Estimates for ideal, clean interfaces

With surrogate r²SCAN+rVV10, we obtain for CuZn(110) on PdSi(111) (MnP structure) (remark: this method has passed no lab check, and failed one on pairs that react) an interface separation energy of 2.38 J m⁻².

Calculations on anti-PbCl2-type Cs2S(100) on a rhombohedral ZnSnF6(01-12) substrate with surrogate r²SCAN+rVV10 yield a work of separation per unit area of 0.66 J m⁻².

With surrogate r²SCAN+rVV10, we obtain for Im-3m Ra(100) on Pa-3 MgTe2(100) (remark: this method failed a lab check: work of separation) a work of separation per unit area of 2.71 J m⁻².

With surrogate r²SCAN+rVV10, we obtain for orthorhombic Pd7Se4(110) on a rhombohedral Ti5Al2C3(0001) substrate a work of separation per unit area of 4.38 J m⁻².

With surrogate r²SCAN+rVV10, we obtain for rhombohedral Ni3S2(10-11) on a cubic YSb(100) substrate a work of separation per unit area of 1.08 J m⁻².

Calculations on orthorhombic LaRh(001) on an orthorhombic Pd3B(001) substrate with surrogate r²SCAN+rVV10 yield a work of separation per unit area of 2.96 J m⁻².

Calculations on P63/mmc Be(10-10) on Fm-3m PaAs(100) with surrogate r²SCAN+rVV10 yield a work of separation per unit area of 1.99 J m⁻².

With surrogate r²SCAN+rVV10, we obtain for tetragonal WSi2(001) on a defect chalcopyrite ZnIn2Se4(100) substrate (remark: this method failed a lab check: work of separation) a work of separation per unit area of 0.94 J m⁻².

With surrogate r²SCAN+rVV10, we obtain for cubic LuPd(111) on a C40 TaGe2(10-11) substrate a work of separation per unit area of 3.01 J m⁻².

With surrogate r²SCAN+rVV10, we obtain for F-43m InP(100) on Pnnm FeSe2(101) a work of separation per unit area of 1.11 J m⁻².

Calculations on Ca(001) on wurtzite-structured BeO(10−10) with surrogate r²SCAN+rVV10 (remark: this method failed a lab check: a work of adhesion's change between two substrates) yield an interface separation energy of 0.53 J m⁻².

With surrogate r²SCAN+rVV10, we obtain for rhombohedral BaGeF6(11-20) on a trigonal SrMg2Bi2(10-11) substrate a work of separation per unit area of 0.45 J m⁻².

Calculations on TiSi2(021) (Cmcm) on a CrB-type TaB(010) substrate with surrogate r²SCAN+rVV10 yield a work of separation per unit area of 4.52 J m⁻².

Calculations on δ-Ni2Si(101) on a fcc Pd(100) substrate with surrogate r²SCAN+rVV10 yield a work of separation per unit area of 4.17 J m⁻².

With surrogate r²SCAN+rVV10, we obtain for hexagonal ScTe(10-10) on a hexagonal Hf5Si3(0001) substrate a work of separation per unit area of 1.55 J m⁻².

With surrogate r²SCAN+rVV10, we obtain for γ′-Cu3Al(100) on a rhombohedral PdCoO2(01-12) substrate a work of separation per unit area of 2.33 J m⁻².

Calculations on monoclinic HfZrO4(001) [ferroelectric hafnia (100)] on a rock-salt TbN(100) substrate with surrogate r²SCAN+rVV10 yield a work of separation per unit area of 1.82 J m⁻².

Calculations on Fddd TiSi2(010) on R-3 ZnGeO3(0001) with surrogate r²SCAN+rVV10 (remark: this method failed a lab check: work of separation) yield a work of separation per unit area of 1.34 J m⁻².

With surrogate r²SCAN+rVV10, we obtain for fcc Au(110) on a tetragonal Ti2N(110) substrate a work of separation per unit area of 4.13 J m⁻².

With surrogate r²SCAN+rVV10, we obtain for cubic YB12(111) on an orthorhombic SrCaSn(100) substrate (remark: this method failed a lab check: work of separation) a work of separation per unit area of 1.66 J m⁻².

With surrogate r²SCAN+rVV10, we obtain for Pm-3m Ti3AlN(111) on Im-3m Na(110) a work of separation per unit area of 1.25 J m⁻².

With surrogate r²SCAN+rVV10, we obtain for cubic HoTl(111) on a monoclinic Ta2O5(110) substrate (remark: this method failed a lab check: work of separation) a work of separation per unit area of 2.23 J m⁻².

With surrogate r²SCAN+rVV10, we obtain for Fd-3m Ge(110) on Fm-3m SrS(100) a work of separation per unit area of 0.5 J m⁻².

Calculations on rhombohedral KPrS2(10-14) on a cubic InAs(110) substrate with surrogate r²SCAN+rVV10 yield a work of separation per unit area of 0.53 J m⁻².